Output of a DFT surrogate for possibly hypothetical materials

Calculations on the (0001) surface of ZrCaTeO$_{6}$ in P312, No. 149 (from the bulk band edges) with ML-hybrid DFT (HSE06) yield an ionization potential of 6.8 eV.